According to ML-r2SCAN with HSE06 band edges, a substitutional Cr impurity at the Nb site in Aurivillius-phase Nb$_{2}$Bi$_{2}$SrO$_{9}$ (space group Cmc2$_{1}$, no. 36) (at the allowed chemical potentials that minimize its formation energy) (remark: further charges may be stable) has a formation energy ΔE$_{f}$ with the Fermi level at the center of the bandgap of 0.4 eV. According to an ML model of the study of a defect (r2SCAN, against HSE06's band edges), a substitutional As impurity in Ge (space group Fd$\bar{3}$m, no. 227) (remark: further charges may be stable) has a formation energy of the defect with the Fermi level at mid-gap, under growth conditions that favour it of 0.4 eV. At the ML model of the study of a defect (r2SCAN, against HSE06's band edges) level, Al at an interstitial site in Mg$_{2}$SiO$_{4}$ (space group Pbca, no. 61) (remark: further charges may be stable) shows a formation energy of the defect with the Fermi level at mid-gap, under growth conditions that favour it of 3.5 eV. According to ML-r2SCAN with HSE06 band edges, a substitutional Zn impurity at the Ga site in ordered In$_{0.25}$Ga$_{1.75}$O$_{3}$ (space group P$\bar{1}$, no. 2) (at the allowed chemical potentials that minimize its formation energy) (remark: further charges may be stable) has a formation energy ΔE$_{f}$ with the Fermi level at the center of the bandgap of 1.4 eV. According to ML-r2SCAN with HSE06 band edges, O vacancy in TiNb2MoO10 (space group P21/m) (in the growth that favours it most) (remark: further charges may be stable) has a formation energy ΔE$_{f}$ with the Fermi level at the center of the bandgap of -0.9 eV. According to an ML model of the study of a defect (r2SCAN, against HSE06's band edges), Fe on Ga's site in Zn2GaPN4 (space group I-4) (remark: further charges may be stable) has a formation energy of the defect with the Fermi level at mid-gap, under growth conditions that favour it of 1.1 eV. At the ML-r2SCAN+rVV10 with HSE06 band edges level, C on P's site in MgSnAsP (space group I212121) (in the growth that favours it most) (remark: further charges may be stable) shows a formation energy ΔE$_{f}$ with the Fermi level at the center of the bandgap of 2.7 eV. At the ML-r2SCAN+rVV10 with HSE06 band edges level, Mn on Mg's site in Mg3TeSe2 (space group Cc) (in the growth that favours it most) (remark: further charges may be stable) shows a formation energy ΔE$_{f}$ with the Fermi level at the center of the bandgap of 0.0 eV. According to ML-r2SCAN with HSE06 band edges, a Te vacancy defect in Sc$_{4}$TeO$_{5}$ (space group C2/m, no. 12) (at the allowed chemical potentials that minimize its formation energy) (remark: further charges may be stable) has a formation energy ΔE$_{f}$ with the Fermi level at the center of the bandgap of 0.4 eV. At the ML-r2SCAN with HSE06 band edges level, a substitutional Mg impurity at the Li site in Li$_{8}$N$_{2}$Se (space group I4$_{1}$md, no. 109) (at the allowed chemical potentials that minimize its formation energy) (remark: further charges may be stable) shows a formation energy ΔE$_{f}$ with the Fermi level at the center of the bandgap of 0.5 eV. According to an ML model of the study of a defect (r2SCAN, against HSE06's band edges), interstitial Ti in CdZnGe2P4 (space group I-4) (remark: further charges may be stable) has a formation energy of the defect with the Fermi level at mid-gap, under growth conditions that favour it of 3.1 eV. At the ML-r2SCAN+rVV10 with HSE06 band edges level, a S vacancy defect in ordered CSe$_{0.75}$S$_{0.25}$ (space group P$\bar{1}$, no. 2) (at the allowed chemical potentials that minimize its formation energy) (remark: further charges may be stable) shows a formation energy ΔE$_{f}$ with the Fermi level at the center of the bandgap of 0.7 eV. At the ML model of the study of a defect (r2SCAN, against HSE06's band edges) level, interstitial Hg in Nb2SiO7 (space group C2/c) (remark: further charges may be stable) shows a formation energy of the defect with the Fermi level at mid-gap, under growth conditions that favour it of 0.8 eV. At the ML-r2SCAN with HSE06 band edges level, a Se-on-B antisite defect in YBSe$_{2}$ (space group P6$_{3}$cm, no. 185) (at the allowed chemical potentials that minimize its formation energy) (remark: further charges may be stable) shows a formation energy ΔE$_{f}$ with the Fermi level at the center of the bandgap of 2.0 eV. At the ML-r2SCAN with HSE06 band edges level, a substitutional Zn impurity at the Li site in MgLi$_{2}$Si (space group P$\bar{4}$3m, no. 215) (at the allowed chemical potentials that minimize its formation energy) (remark: further charges may be stable) shows a formation energy ΔE$_{f}$ with the Fermi level at the center of the bandgap of 0.7 eV. According to ML-r2SCAN+rVV10 with HSE06 band edges, Tl on Ca's site in Ca2BeZn3P4 (space group P21/m) (in the growth that favours it most) (remark: further charges may be stable) has a formation energy ΔE$_{f}$ with the Fermi level at the center of the bandgap of 0.7 eV. According to ML-r2SCAN with HSE06 band edges, Cl on S's site in AgMg2InS4 (space group I-42m) (in the growth that favours it most) (remark: further charges may be stable) has a formation energy ΔE$_{f}$ with the Fermi level at the center of the bandgap of 0.7 eV. According to ML-r2SCAN with HSE06 band edges, Al on Sn's site in Ta2FePtSn2 (space group I-42d) (in the growth that favours it most) (remark: further charges may be stable) has a formation energy ΔE$_{f}$ with the Fermi level at the center of the bandgap of 0.7 eV. At the ML-r2SCAN with HSE06 band edges level, H at an interstitial site in GeO$_{2}$ (space group P4$_{2}$/mnm, no. 136) (at the allowed chemical potentials that minimize its formation energy) (remark: further charges may be stable) shows a formation energy ΔE$_{f}$ with the Fermi level at the center of the bandgap of 0.4 eV. At the ML-r2SCAN+rVV10 with HSE06 band edges level, a Si interstitial in AgSiTe$_{2}$ (space group P4$_{3}$2$_{1}$2, no. 96) (at the allowed chemical potentials that minimize its formation energy) (remark: further charges may be stable) shows a formation energy ΔE$_{f}$ with the Fermi level at the center of the bandgap of 2.1 eV. At the ML-r2SCAN+rVV10 with HSE06 band edges level, Se on Ga's site in Ga16Bi7Te2Se14S (space group I41md) (in the growth that favours it most) (remark: further charges may be stable) shows a formation energy ΔE$_{f}$ with the Fermi level at the center of the bandgap of 2.4 eV. At the ML-r2SCAN with HSE06 band edges level, a Te-on-La antisite defect in La$_{6}$TeO$_{12}$ (space group R$\bar{3}$, no. 148) (at the allowed chemical potentials that minimize its formation energy) (remark: further charges may be stable) shows a formation energy ΔE$_{f}$ with the Fermi level at the center of the bandgap of 0.7 eV. At the ML-r2SCAN with HSE06 band edges level, interstitial O in BeAlBO4 (space group Cmcm) (in the growth that favours it most) (remark: further charges may be stable) shows a formation energy ΔE$_{f}$ with the Fermi level at the center of the bandgap of 4.3 eV. At the ML-r2SCAN with HSE06 band edges level, a Mo vacancy defect in MoIn$_{2}$O$_{6}$ (space group P4$_{2}$/mnm, no. 136) (at the allowed chemical potentials that minimize its formation energy) (remark: further charges may be stable) shows a formation energy ΔE$_{f}$ with the Fermi level at the center of the bandgap of 8.0 eV.